Predictions of a model fitted to DFT for materials that may not exist (not simulated directly):

With ML-r²SCAN+rVV10, we obtain for tetragonal MoSi₂ (001) deposited on tetragonal SrNb₄O₆ (001) (remark: this method failed a lab check) a work of separation (WoS) of 1.53 J m⁻².
Calculations on the BaSn₀.₅Ge₀.₅O₃–LaLu₀.₇₅Y₀.₂₅O₃ heterointerface, (001) orientation, at the in-plane lattice constant of SrTiO₃ with an ML model of a dielectric-dependent hybrid + SOC (remark: this method failed a lab check) yield a valence band step from the second layer to the first layer of -0.80 eV.